At the ML-r2SCAN level, the (110) surface of Ru4PdAl (P4/mmm) shows a work function of 4.84 eV.

According to ML-r2SCAN, the (110) surface of CuRu3O9 (P21/m) has a work function of 6.53 eV.